Surrogate-model predictions

| Compound | Theory | Remark | Result |
|---|---|---|---|
| P6/mmm TiB2(10-11) on a Pm-3m HoHg(110) substrate | surrogate r2SCAN+rVV10 | - | separation work 2.6 J/m2 |
| Pm-3m FeRh(100) on an I4/mmm Mn2Au(110) substrate | surrogate r2SCAN+rVV10 | - | separation work 3.2 J/m2 |
| Pnma Mg2SiO4(010) on an I41/a SrMoO4(101) substrate | surrogate r2SCAN+rVV10 | - | separation work 1.1 J/m2 |
| R-3m RbErS2(0001) on an I4/mmm Ba3In2O6(001) substrate | surrogate r2SCAN+rVV10 | - | separation work 0.3 J/m2 |
| RuAl(110)/Ni2B(112) stack | surrogate r2SCAN+rVV10 | this method has passed no lab check, and failed one on pairs that react | ideal work of separation (W_sep) 4.4 J/m2 |
| Fm-3m Pt(100) on an Im-3m Cr(100) substrate | surrogate r2SCAN+rVV10 | - | separation work 5 J/m2 |
| V(110)/Y2SiO5(001) stack | surrogate r2SCAN+rVV10 | this method failed a lab check: a work of adhesion's change between two substrates | ideal work of separation (W_sep) 1.5 J/m2 |
| F-43m GaP(110) on a P21/m Bi2In4S9(100) substrate | surrogate r2SCAN+rVV10 | - | separation work 0.7 J/m2 |
| Fm-3m YH2(111) on a P63/mmc Hf(0001) substrate | surrogate r2SCAN+rVV10 | - | separation work 2.2 J/m2 |
| Cmcm YGe(001) on a Pm-3n V3Sb(110) substrate | surrogate r2SCAN+rVV10 | - | separation work 3.4 J/m2 |
| Cmcm ZrSi(010) on an I-42d AgAlTe2(110) substrate | surrogate r2SCAN+rVV10 | this method failed a lab check: work of separation | separation work 0.8 J/m2 |
| Ga(010)/MoN(0001) stack | surrogate r2SCAN+rVV10 | this method has passed no lab check, and failed one on pairs that react | ideal work of separation (W_sep) 2.1 J/m2 |
| I4/mmm WSi2(001) on Pm-3m VIr3(110) | surrogate r2SCAN+rVV10 | - | separation work 5.1 J/m2 |
| Ni(001) on BaF2(110) (fluorite structure) | surrogate r2SCAN+rVV10 | this method failed a lab check: a work of adhesion's change between two substrates | ideal work of separation (W_sep) 0.6 J/m2 |
| P6/mmm VB2(10-12) on a Fd-3m Si(100) substrate | surrogate r2SCAN+rVV10 | this method failed a lab check: work of separation | separation work 3.2 J/m2 |
| Fm-3m Rh(111) on a Pm-3n Mo3Ge(100) substrate | surrogate r2SCAN+rVV10 | - | separation work 4.6 J/m2 |
| Fm-3m Ni(110) on a Fddd TiGe2(010) substrate | surrogate r2SCAN+rVV10 | - | separation work 3.7 J/m2 |
| Fm-3m LiCl(100) on a P63/mmc Sc2O2S(0001) substrate | surrogate r2SCAN+rVV10 | - | separation work 0.3 J/m2 |
| Cmc21 WP2(021) on an I4/mmm Y2BiO2(001) substrate | surrogate r2SCAN+rVV10 | - | separation work 2.8 J/m2 |
| Pnma PdGe(011) on a R3m KBrO3(11-20) substrate | surrogate r2SCAN+rVV10 | this method failed a lab check: work of separation | separation work 1.1 J/m2 |
| Cmcm VB(010) on a Fm-3m ZrN(100) substrate | surrogate r2SCAN+rVV10 | - | separation work 2.8 J/m2 |
| Pm-3n Mo3Ge(111) on Fm-3m Rb2SnCl6(111) | surrogate r2SCAN+rVV10 | this method failed a lab check: work of separation | separation work 1.7 J/m2 |
| Fm-3m Au(100) on a Fdd2 Sr3P4(100) substrate | surrogate r2SCAN+rVV10 | this method failed a lab check: work of separation | separation work 1.8 J/m2 |
| Pnma TiB(001) on P-4m2 AlInAs2(001) [zincblende (100)] | surrogate r2SCAN+rVV10 | this method failed a lab check: work of separation | separation work 2.7 J/m2 |